Surrogate-model predictions (not first-principles results)

Task: estimate the ML-r2SCAN+rVV10 shifted to the HSE06 gap result for Cs3CeNp2S6 (space group C2/m).
Answer: efficiency of an ideal solar cell 0.5 μm thick by direct absorption 21.4 %

Q: What does ML-r2SCAN shifted to the HSE06 gap give for Na(Te2H5O2N)(NO3) (space group Cc)?
A: The efficiency of an ideal solar cell 0.5 μm thick by direct absorption is 0.0 %.

Q: What does ML-r2SCAN+rVV10 shifted to the HSE06 gap give for Mg3BiAs2P (space group P63mc)?
A: The efficiency of an ideal solar cell 0.5 μm thick by direct absorption is 16.2 %.

Q: What does ML-r2SCAN shifted to the HSE06 gap give for Ba2K2TeSeF2 (space group P4mm)?
A: The efficiency of an ideal solar cell 0.5 μm thick by direct absorption is 1.9 %.

Task: estimate the ML-r2SCAN shifted to the HSE06 gap result for Rb2Na14Sn3O14 (space group Immm).
Answer: efficiency of an ideal solar cell 0.5 μm thick by direct absorption 0.5 %

Q: What does ML-r2SCAN shifted to the HSE06 gap give for Sr2Hf3Bi4Se10S4 (space group P21/m)?
A: The efficiency of an ideal solar cell 0.5 μm thick by direct absorption is 19.1 %.

Q: What does ML-r2SCAN+rVV10 shifted to the HSE06 gap give for Pb6H5Cl2NO (space group P21/c)?
A: The efficiency of an ideal solar cell 0.5 μm thick by direct absorption is 8.1 %.

Q: What does ML-r2SCAN shifted to the HSE06 gap+SOC give for CaAgYTe3 (space group P21/m)?
A: The efficiency of an ideal solar cell 0.5 μm thick by direct absorption is 16.3 %.